Estimates, from a fitted model

For each compound: ML-estimated mean atomic volume [Å³]; ML-estimated indentation hardness [GPa]; ML-estimated bulk modulus K [GPa]; ML-estimated thermal conductivity [W/(m K)]; ML-estimated characteristic Debye temperature [K]
As0.12P0.88 is 19.9 4.3 28.2 11.3 300
Na2Si6O13 is 12.0 8 69 2.82 590
LiSm2WO6 is 12.1 7.3 119 2.14 390
SrRh2O4 is 11.6 10 174 5.2 420
Ti4RhBi2 is 19.6 4.3 96 2.17 240
Nd3Si2Se8I (No. 15) is 26 2.8 45.4 0.67 210
InPH8Br3O5 is 14.2 1.0 16.0 0.99 210
P-43n Rb4SiS4 is 31 0.9 18.8 0.64 170
K13IrSe6 (No. 226) is 37 0.64 18.1 1.28 180
Eu5Sc4Te4Se7 is 28 2.3 49.1 1.27 220
Ru2Te19O9F10 is 21 2.5 29.6 1.11 190
Y2SrIrO6 is 13.0 10 152 2.75 390
K3LaCr2F12 is 14.9 2.9 45.9 1.43 350
P21/c SbBi2NF14 is 15.3 1.1 18.7 0.64 190
Sr2BiSbS5 is 26 1.3 40.9 0.71 230
R-3 KCrF6 is 14.3 2.0 15.0 1.50 220